# Approximate values from a learned model for possibly hypothetical materials

Calculations on silver bismuth palladium fluoride (AgBiPdF6) [P42nm, tetragonal] with ML-r²SCAN yield a hole effective mass of 7.4 mₑ.
Calculations on potassium ruthenium antimonide (KRuSb) [P4/nmm, tetragonal] with ML-r2SCAN+rVV10 yield a B_0 of 24.1 GPa.
Calculations on a HfOs/Si(111) stack, with interfacial Sb with ML-r²SCAN yield an interfacial energy γ of 1.05 J/m2.
With ML-r2SCAN+D4, we obtain for the (031) surface of AgSb3 [Imm2] a surface energy σ of 0.44 J/m2.
With ML-r2SCAN+rVV10 with HSE06 band edges, we obtain for trigonal CaCd2P2(10-11) covered by rhombohedral SrCN2(11-20) a valence band offset ΔE_v (positive if lower in CaCd2P2) of -1.95 eV.
With ML-r2SCAN+rVV10, we obtain for melt-quenched amorphous H66Si28Zn6 (2.515 g/cm3) (remark: a learned potential made the glass) a Young's modulus of elasticity of 137 GPa.
Calculations on Co2Mn3Sn(VO4)6 [P1] with ML-r2SCAN+U yield a hole effective mass of 7.6 mₑ.
Calculations on a (11-21) slab of YCoSn intermetallic [P-62m, hexagonal] with ML-r²SCAN yield a workfunction of 3.88 eV.